Rough figures, taken from calculations and perturbed at random

Task: estimate the approximate HSE result for a H interstitial adjacent to a H interstitial in tetragonal zirconium silicate (I4₁/amd).
Answer: binding energy of the complex for neutral defects (positive if bound) 3.41 eV

Q: What does approximate HSE give for La on Zr's site next to Sc on Zr's site in monoclinic ZrO2 (P21/c) (remark: the host may rearrange around La_Zr–Sc_Zr(+1); a lower state of La_Zr–Sc_Zr(+1) may be missing; the host may rearrange around La_Zr(+1))?
A: The binding energy of the complex for La_{Zr}⁺ + Sc_{Zr}⁰ ⇌ (La_{Zr}–Sc_{Zr})⁺ (positive if bound) is 1.92 eV.

Task: estimate the approximate HSE result for F on O's site next to a vacancy of O in bixbyite In2O3 (Ia-3).
Answer: binding energy of the complex for F_{O}⁺ + V_{O}²⁺ ⇌ (F_{O}–V_{O})³⁺ (positive if bound) -0.39 eV

Task: estimate the approximate HSE result for a substitutional B impurity adjacent to a substitutional B impurity in germanium.
Answer: binding energy of the complex for neutral defects (positive if bound) -0.61 eV